Machine-learning estimates for materials that may not exist (not simulated directly).

crystal	symmetry	method	estimated direct gap Eg,dir with spin-orbit coupling included [eV]
Rb9Ca6AgSnBr26	P-1	ML-r2SCAN+rVV10	1.40